Estimates from a network trained on simulations for real and hypothetical materials (not first-principles results).

[ML-DFT (r2SCAN)] Pd5RuAl6 in Cmmm: imaginary part of the interband dielectric function at 5 eV = 6.0
[ML-DFT (r2SCAN)] SrAg2(CO3)2 in R-3, (12-32) surface: mean in-plane tensile surface stress = 0.6 N/m
[ML-DFT (r2SCAN)] Y2ScGe2 in P4/mbm: vm = 3.7 km s⁻¹
[ML-DFT (r2SCAN)] Pu14Ga2W7C15 in Pnma: imaginary part of the interband dielectric function at 2 eV = 18
[ML-hybrid DFT (HSE06)] PbCdMnCl6 in P-31c, (10-10) slab, from the bulk band edges: electron affinity χ = 3.0 eV
[ML-r2SCAN+rVV10] BaSrCuPo3 in Cmcm: spectral width of the indefinite-permittivity range = 0.00 eV
[ML-DFT (r2SCAN)] LaLu3Pd2 in P4/mmm: density of states at the Fermi level = 0.8 per eV per atom
[ML-DFT (r2SCAN)] CsTiS2 in R3m: ρ0 × λ = 59 ×10⁻¹⁶ Ω m²
[ML-DFT (r2SCAN)] Sc2FeC2 in C2/m: elastic constant C44 = 67 GPa
[ML-DFT (r2SCAN)] AuAl2Mn in Fm-3m: energy of the lowest non-ferromagnetic order relative to the ferromagnetic state = 12 meV per magnetic atom
[ML-r2SCAN+U shifted to the HSE06 gap] Li4CrCoMo4W6O36 in P-1: birefringence at a wavelength of 589 nm = 0.14
[ML-DFT (r2SCAN)] MgPd2P in Pnma: imaginary part of the interband dielectric function at 1.25 eV = 20